crystal; space group; functional; predicted band gap [eV]
titanium pyroarsenate; No. 14; ML-DFT-HSE06; 4.73